Estimates for ideal, clean interfaces

ML-predicted r²SCAN+rVV10 run on Cmcm BaPd(010) on C2/m Al2O3(100) (remark: this method failed a lab check: work of separation) finished: work of separation = 0.47 J/m²
ML-predicted r²SCAN+rVV10 run on cubic C(100) with a cubic CuS2(100) overlayer (remark: this method failed a lab check: work of separation) finished: work of separation = 2.74 J/m²
ML-predicted r²SCAN+rVV10 run on cubic Mo(100) with a tetragonal Sn(101) overlayer finished: work of separation = 3.92 J/m²
ML-predicted r²SCAN+rVV10 run on Ta(110) bonded to Nb2O5(100) (remark: this method failed a lab check: a work of adhesion's change between two substrates) finished: work of separation = 3.29 J/m²